Machine-learning estimates, not calculations

[estimated r2SCAN+rVV10] Fm-3m Mg2Ge(110) on F-43m ZnTe(110): work of separation = 1.35 J/m²
[estimated r2SCAN+rVV10] I4/mmm SrGa4(112) on Pm-3m YbIn(111): work of separation = 1.67 J/m²
[estimated r2SCAN+rVV10] Pb(111) coating on YB2(10−11) (aluminium diboride type) (remark: this method has passed no lab check, and failed one on pairs that react): work of separation = 1.59 J/m²
[estimated r2SCAN+rVV10] P3121 BaZnO2(01-12) on Fm-3m NaBr(100): work of separation = 0.7 J/m²
[estimated r2SCAN+rVV10] film of tetragonal FeF2(001) on orthorhombic GeS(100): work of separation = 0.48 J/m²
[estimated r2SCAN+rVV10] film of D0a Cu3Al(100) on orthorhombic CuSe2(010): work of separation = 1.21 J/m²
[estimated r2SCAN+rVV10] Y(0001) on Ti5Si3(10−10) (Mn5Si3 structure) (remark: this method has passed no lab check, and failed one on pairs that react): work of separation = 3.05 J/m²
[estimated r2SCAN+rVV10] Pd(001) coating on CoSi(110) (FeSi type) (remark: this method has passed no lab check, and failed one on pairs that react): work of separation = 3.92 J/m²